Estimated by a model fitted to DFT

film of γ-Ni (111) on cubic LaPb<sub>3</sub> (110) / surrogate r2SCAN+rVV10 / work of separation per unit area 2.37 J/m2
film of t-HfO<sub>2</sub> (100) on wurtzite-derived Zn<sub>2</sub>PN<sub>3</sub> (100) / surrogate r2SCAN+rVV10 / work of separation per unit area 1.62 J/m2
Cmce LaOS(201) on Fm-3m SnF3(100) / surrogate r2SCAN+rVV10 / work of separation per unit area 0.98 J/m2
film of tetragonal Pt<sub>2</sub>Si (100) on FeB-type TiB (101) / surrogate r2SCAN+rVV10 / work of separation per unit area 4.5 J/m2
film of tetragonal Sn (101) on orthorhombic YCuS<sub>2</sub> (001) / surrogate r2SCAN+rVV10 (remark: this method failed a lab check: work of separation) / work of separation per unit area 0.52 J/m2
film of CsCl-type ErMg (110) on tetragonal Sr<sub>4</sub>As<sub>2</sub>O (001) / surrogate r2SCAN+rVV10 (remark: this method failed a lab check: work of separation) / work of separation per unit area 0.9 J/m2
film of NaCl-type KI (100) on cubic antiperovskite Na<sub>3</sub>OCl (100) / surrogate r2SCAN+rVV10 / work of separation per unit area 0.29 J/m2
P4/mmm MnIr(110) on I41/amd YSi2(001) / surrogate r2SCAN+rVV10 / work of separation per unit area 3.87 J/m2
P6/mmm LaGa2(0001) on F-43m SiC(110) / surrogate r2SCAN+rVV10 (remark: this method failed a lab check: work of separation) / work of separation per unit area 2.65 J/m2
P63/mmc Os(0001) on F-43m BeSe(111)A / surrogate r2SCAN+rVV10 (remark: this method failed a lab check: work of separation) / work of separation per unit area 1.97 J/m2
film of hexagonal Ta<sub>5</sub>N<sub>6</sub> (0001) on cubic BaNbO<sub>3</sub> (111) / surrogate r2SCAN+rVV10 / work of separation per unit area 1.97 J/m2
film of hexagonal WSe<sub>2</sub> (0001) on cubic KZnF<sub>3</sub> (110) / surrogate r2SCAN+rVV10 / work of separation per unit area 0.26 J/m2
film of cubic Rb<sub>2</sub>Te (111) on cubic Si (110) / surrogate r2SCAN+rVV10 / work of separation per unit area 0.57 J/m2
film of rhombohedral Ni<sub>3</sub>Se<sub>2</sub> (10-11) on tetragonal CdSiAs<sub>2</sub> (101) / surrogate r2SCAN+rVV10 (remark: this method failed a lab check: work of separation) / work of separation per unit area 0.56 J/m2
film of cubic TiIr<sub>3</sub> (110) on cubic TlBr (100) / surrogate r2SCAN+rVV10 (remark: this method failed a lab check: work of separation) / work of separation per unit area 1.06 J/m2
Pm-3m YB6(110) on P63/m Nb3Se4(10-10) / surrogate r2SCAN+rVV10 / work of separation per unit area 1.86 J/m2